Machine-learning estimates, not calculations

Within ML-predicted hybrid DFT (HSE06), an interstitial K atom next to a Cl-on-O substitution in disilicon dinitride oxide (space group Cmc21) is found to have a binding energy (positive if they attract) (Cl_O(-1) + K_i(-1) → Cl_O–K_i(-2)) of -0.22 eV.
An interstitial O atom next to a Zr-on-Si substitution in β-silicon nitride was studied in ML-estimated hybrid DFT (HSE06), where its binding energy (positive if they attract) (Fermi level at the valence band's top) equals 0.88 eV.
Within ML-estimated hybrid DFT (HSE06), a Zn-on-Zr substitution next to a F-on-O substitution in ordered Hf0.5Zr0.5O2 (space group Pc) (ordered alloy structure) is found to have a binding energy (positive if they attract) (between neutral defects) of 4.83 eV.
Within ML-estimated hybrid DFT (HSE06), a La-on-Ga substitution next to a La-on-Ga substitution in wurtzite gallium nitride is found to have a binding energy (positive if they attract) (between neutral defects) of -0.04 eV.
Substitutional Cr next to substitutional Ag in diamond (carbon) was studied in surrogate hybrid DFT (HSE06), where its binding energy (positive if they attract) (Ag_C(0) + Cr_C(+1) → Ag_C–Cr_C(+1)) equals 5.48 eV.
A Ni-on-In substitution next to a Mg-on-In substitution in bixbyite indium oxide (space group Ia-3) was studied in ML-hybrid DFT (HSE06), where its binding energy (positive if they attract) (Mg_In(-1) + Ni_In(+1) → Mg_In–Ni_In(0)) equals 0.65 eV.
Within ML-estimated hybrid DFT (HSE06), an interstitial Mn atom next to an interstitial K atom in α-alumina (space group R-3c) is found to have a binding energy (positive if they attract) (K_i(+1) + Mn_i(+2) → K_i–Mn_i(+3)) of -0.57 eV.
An interstitial H atom next to an interstitial Co atom in baddeleyite-type hafnium oxide was studied in ML-hybrid DFT (HSE06), where its binding energy (positive if they attract) (Co_i(+2) + H_i(+1) → Co_i–H_i(+3)) equals -0.35 eV.
An interstitial Ni atom next to a W-on-Zn substitution in cubic zinc selenide was studied in ML-hybrid DFT (HSE06), where its binding energy (positive if they attract) (W_Zn(-1) + Ni_i(0) → W_Zn–Ni_i(-1)) equals 0.44 eV.
An interstitial Cr atom next to a Ca-on-Al substitution in wurtzite aluminum nitride (space group P63mc) was studied in ML-predicted hybrid DFT (HSE06), where its binding energy (positive if they attract) (Ca_Al(-1) + Cr_i(0) → Ca_Al–Cr_i(-1)) equals 0.43 eV.
A Zn-on-Sc substitution next to a Nb-on-Sc substitution in C-type scandium oxide was studied in surrogate hybrid DFT (HSE06), where its binding energy (positive if they attract) (Nb_Sc(-2) + Zn_Sc(-1) → Nb_Sc–Zn_Sc(-3)) equals 0.24 eV.
Within estimated hybrid DFT (HSE06), a N-on-O substitution next to a Lu-on-Ga substitution in IGZO (space group P2/m) (ordered alloy structure) is found to have a binding energy (positive if they attract) (Lu_Ga(0) + N_O(0) → Lu_Ga–N_O(0)) of -0.24 eV.
Within surrogate hybrid DFT (HSE06), a W-on-Zr substitution next to a Mg-on-Zr substitution in monoclinic zirconia is found to have a binding energy (positive if they attract) (Fermi level at the host's own trapped hole's level) of -0.22 eV.
Within ML-estimated hybrid DFT (HSE06), a Sc-on-C substitution next to an As-on-C substitution in 3C-silicon carbide is found to have a binding energy (positive if they attract) (As_C(+1) + Sc_C(0) → As_C–Sc_C(+1)) of 0.24 eV.
A native Ga interstitial next to an O vacancy in β-gallium oxide (space group C2/m) was studied in ML-hybrid DFT (HSE06), where its binding energy (positive if they attract) (v_O(0) + Ga_i(+3) → v_O–Ga_i(+3)) equals 1.1 eV.
Within estimated hybrid DFT (HSE06), an interstitial vanadium atom next to substitutional Pt in c-silicon is found to have a binding energy (positive if they attract) (Pt_Si(0) + vanadium_i(+2) → Pt_Si–vanadium_i(+2)) of 0.85 eV.
Within surrogate hybrid DFT (HSE06), an interstitial Ni atom next to a B-on-Be substitution in α-beryllium oxide is found to have a binding energy (positive if they attract) (B_Be(-1) + Ni_i(0) → B_Be–Ni_i(-1)) of 1.86 eV.
An interstitial N atom next to a Fe-on-In substitution in CuAu-I ordered In0.5Ga0.5As (space group P-4m2) (ordered alloy structure) was studied in surrogate hybrid DFT (HSE06), where its binding energy (positive if they attract) (between neutral defects) equals 0.89 eV.
Within ML-hybrid DFT (HSE06), Sr on La's site next to Ta on La's site in hexagonal La2O3 (space group P-3m1) is found to have a binding energy (positive if they attract) (Sr_La(-1) + Ta_La(-2) → Sr_La–Ta_La(-3)) of -0.02 eV.
Ge on Y's site next to Mg on Y's site in cubic Y2O3 (space group Ia-3) was studied in estimated hybrid DFT (HSE06), where its binding energy (positive if they attract) (Ge_Y(-2) + Mg_Y(-1) → Ge_Y–Mg_Y(-3)) equals -0.24 eV.
Within estimated hybrid DFT (HSE06), a Mo vacancy next to a Na-on-Mo substitution in 2H-molybdenum disulfide is found to have a binding energy (positive if they attract) (Na_Mo(-1) + v_Mo(0) → Na_Mo–v_Mo(-1)) of 2.46 eV.
Within ML-predicted hybrid DFT (HSE06), a W-on-Si substitution next to a Ga-on-Si substitution in zircon-type ZrSiO4 is found to have a binding energy (positive if they attract) (Ga_Si(-1) + W_Si(-1) → Ga_Si–W_Si(-2)) of -0.23 eV.
An interstitial Be atom next to a Li-on-B substitution in h-boron nitride was studied in ML-estimated hybrid DFT (HSE06), where its binding energy (positive if they attract) (between neutral defects) equals 7.47 eV.
Within ML-estimated hybrid DFT (HSE06), an interstitial H atom next to a Li-on-Si substitution in alpha-quartz silica (space group P3221) is found to have a binding energy (positive if they attract) (between neutral defects) of 6.5 eV.